Task: estimate the ML model of a learned potential result for As0.4Se0.37Sb0.23 glass.
Answer: density 4.9 g/cm³